Machine-learning estimates, not calculations

| Formula | Theory | Remark | W_sep [J m⁻²] |
|---|---|---|---|
| AgMg (110)–W-terminated W2B (001) (CuAl2 structure) interface | ML-r2SCAN+rVV10 | this method has passed no lab check, and failed one on pairs that react | 3.25 |